Estimated by a model fitted to DFT

Task: estimate the estimated HSE06 result for Cr at an interstitial site and a vacant O site side by side in low quartz (SiO2).
Answer: binding energy when E_F lies at the valence band's top -2.39 eV

Task: estimate the surrogate hybrid DFT (HSE06) result for a complex of substitutional aluminum and a vanadium interstitial defect in diamond cubic elemental silicon.
Answer: pair binding energy (positive = bound) for (Al_{Si}–vanadium_{i})¹⁺ formed from Al_{Si}¹⁻ + vanadium_{i}²⁺ 1.17 eV